Task: estimate the ML-HSE06 result for N replacing O (N_O) in Cs5BiCr4O16 (C2/c) (remark: further charges may be stable).
Answer: acceptor level (0/-1) above Ev 1.92 eV

Task: estimate the ML-HSE06 result for Li vacancy in Li3AlAs2 (I-42d) (remark: further charges may be stable).
Answer: acceptor level (0/-1) above Ev 0.05 eV